formula & space group & functional & band strength A of the most intense IR absorption [km/mol] \\
\hline
Rb2BeSiSe4 & P-1 & ML-r²SCAN & 538 \\
Rb3Tl4Br7 & Cmmm, no. 65 & ML-r²SCAN+rVV10 and r²SCAN & 258 \\
Lu5Cu5Te6S4 & Cmc21, no. 36 & ML-r²SCAN & 811 \\
ZnGa2Se2Te2 & C2, no. 5 & ML-r²SCAN & 267 \\
LiPdFeF6 & P-31c & ML-r²SCAN and HSE06 & 961 \\
TmInV2O8 & I-4m2, no. 119 & ML-r²SCAN & 5225 \\
PbBe2S3 & Fdd2, no. 43 & ML-r²SCAN & 689 \\
SrInIO6 & P-31c & ML-r²SCAN+U and HSE06 & 1796 \\
Sr2InGaS5 & Cmc21, no. 36 & ML-r²SCAN+rVV10 and r²SCAN & 562 \\
Ba5OSe4 & I4, no. 79 & ML-r²SCAN+rVV10 and r²SCAN & 888 \\
K6Rb2Te3S & Pc, no. 7 & ML-r²SCAN+rVV10 and r²SCAN & 211 \\
Ni4Cu(SO4)2(OH)6 & P-1 & ML-r²SCAN and HSE06 & 3525 \\
PbLuBrSe3 & Cmcm, no. 63 & ML-r²SCAN & 441 \\
Ca5Tm4PtO13 & R-3m, no. 166 & ML-r²SCAN & 3978 \\
CaAlAgRuF8 & Pm, no. 6 & ML-r²SCAN and HSE06 & 594 \\
Mg31BeO32 & Pm-3m, no. 221 & ML-r²SCAN & 13139 \\
SrPaF7 & P21/m, no. 11 & ML-r²SCAN & 520 \\
lanthanum sesquioxide (La2O3) & C2/c, no. 15 & ML-r²SCAN+U and HSE06 & 1008 \\
Mn2AlCr3Se8 & R-3m, no. 166 & ML-r²SCAN and HSE06 & 1057 \\
Cu2S5 & Cc, no. 9 & ML-r²SCAN+rVV10 and r²SCAN & 102 \\
MgInGaTe3Se & Pnna, no. 52 & ML-r²SCAN+rVV10 and r²SCAN & 272 \\
TlCrW2O8 & P2/c, no. 13 & ML-r²SCAN+U and HSE06 & 2300 \\
dipotassium pentafluoroaluminate (K2AlF5) & Cmcm, no. 63 & ML-r²SCAN & 407 \\
Ba2PO3N & Pnma & ML-r²SCAN & 1043 \\
Ag4HfTe4 & I-42m, no. 121 & ML-r²SCAN+rVV10 and r²SCAN & 160 \\
RbSr(N3)3 & C2/c & ML-r²SCAN & 3285 \\
fergusonite terbium orthoniobate & - & ML-r²SCAN & 1538 \\
BiZnO(PO4) & P3 & ML-r²SCAN+U and HSE06 & 1235 \\
BaZrN2 & R-3m, no. 166 & ML-r²SCAN & 5449 \\
Ca6TlGe2SbO14 & Pbcm, no. 57 & ML-r²SCAN & 1408 \\
K6V13N2Cl6F24 & P21212, no. 18 & ML-r²SCAN+U and HSE06 & 1549 \\
Ag2GaInSe4 & I-4, no. 82 & ML-r²SCAN & 403 \\